# ML estimates for known or invented materials (not simulated directly)

ML-HSE06 run on Au1 Ga1 In2 O5(101) (C2/m), from the bulk band edges finished: ionization potential = 5.89 eV
ML-HSE06 run on YCu3Co4O12 (Im-3), (310) surface, from the bulk band edges finished: ionization potential = 7.20 eV
ML-HSE06 run on CdBeSe2 (P-4m2), (112) surface, from the bulk band edges finished: ionization potential = 6.11 eV
ML-r2SCAN run on Ca1 P2 Sr2(210) (Pnma), from the bulk band edges finished: ionization potential = 3.28 eV
ML-HSE06 run on Na1 Pa1 S6 Y2(11-20) (R3), from the bulk band edges finished: ionization potential = 6.99 eV
ML-r2SCAN run on Ag2 F8 Zn1(301) (I4/mmm), from the bulk band edges finished: ionization potential = 9.60 eV
ML-HSE06 run on Ba1 S2 Zn1(010) (Cmcm), from the bulk band edges finished: ionization potential = 6.07 eV
ML-HSE06 run on FeF3 (R-3c), (0001) surface, from the bulk band edges finished: ionization potential = 12.06 eV
ML-r2SCAN run on F1 P3 Sr5(11-22) (P6_3/mcm), from the bulk band edges finished: ionization potential = 2.86 eV
ML-HSE06 run on GaF3 (C2/m), (31-5) surface, from the bulk band edges finished: ionization potential = 12.06 eV
ML-HSE06 run on orthorhombic scandium molybdate(010), from the bulk band edges finished: ionization potential = 10.77 eV
ML-r2SCAN+rVV10 run on Cd1 I3 Rb1(001) (Pnma), from the bulk band edges finished: ionization potential = 6.21 eV
ML-HSE06 run on strontium aluminate (SrAl2O4) (Fd-3m), (100) facet, from the bulk band edges finished: ionization potential = 5.80 eV
ML-HSE06 run on MgNb2O6 (C2/m), (001) surface, from the bulk band edges finished: ionization potential = 7.70 eV
ML-HSE06 run on Au2 Cd1 F8(001) (P2_1/c), from the bulk band edges finished: ionization potential = 10.55 eV
ML-HSE06 run on As1 Lu1 S4(110) (P2_1/c), from the bulk band edges finished: ionization potential = 7.20 eV